Output of a DFT surrogate for known or invented materials (not calculations):

Compound, Theory, Valence offset (film less substrate) [eV]
Pm-3m Rb3AuO(100) on Pmc21 AlGaN2(010) [wurtzite (10-10)], ML-r2SCAN+rVV10 with HSE06 band edges, 1.07
tetragonal ZnF₂ (101)/tetragonal Bi₂O₂Te (112), ML-r2SCAN+rVV10 with HSE06 band edges, -4.53
trigonal CaCd₂P₂ (0001)/tetragonal SnO₂ (110), ML-r2SCAN+rVV10 with HSE06 band edges, 3.11
4H SiC (101̄0)/cubic SrTe (100), ML-r2SCAN+rVV10 with HSE06 band edges, -0.54
rhombohedral AlF₃ (011̄2)/orthorhombic Ca₃SiO (110), ML-r2SCAN+rVV10 with HSE06 band edges, -7.25
"cubic BaO (100)/cubic InP (110), fit 3", ML-r2SCAN+rVV10 with HSE06 band edges, -0.97
tetragonal Sr₂ZnN₂ (001)/orthorhombic PdF₄ (010), ML-r2SCAN+rVV10 with HSE06 band edges, 1.62
cubic InSb (111)A/cubic CsBr (100), ML-r2SCAN+rVV10 with HSE06 band edges, 3.10
cubic MgAl₂O₄ (111)/rhombohedral InGaZnO₄ (112̄0), ML-r2SCAN+rVV10 with HSE06 band edges, -0.09
"Fd-3m CoCr2O4(110) on Fm-3m KBr(110), fit 2", ML-r2SCAN+rVV10 with HSE06 band edges, 1.25
tetragonal Cu₂S (101)/cubic RbMnF₃ (100), ML-r2SCAN+rVV10 with HSE06 band edges, 1.23
cubic PbSe (100)/cubic SrTiO₃ (110), ML-r2SCAN+rVV10 with HSE06 band edges, 2.63